Ti2Ga on BP(001); ML-r2SCAN; interface energy 0.88 J/m²
InAlP2(110) covered by Mo3P; ML-r2SCAN; interface energy 1.13 J/m²
ZnSe(110) covered by PtAl2; ML-r2SCAN; interface energy 0.86 J/m²
SiGe(110) covered by LaNi3; ML-r2SCAN; interface energy -0.86 J/m²
diamond(110) covered by TaC; ML-r2SCAN; interface energy 4.62 J/m²
6H-SiC(0001) covered by GdB2; ML-r2SCAN; interface energy 1.54 J/m²
NiB on 3C-SiC(110); ML-r2SCAN; interface energy 1.79 J/m²
InGaP2(001) covered by MoRh3; ML-r2SCAN; interface energy 0.01 J/m²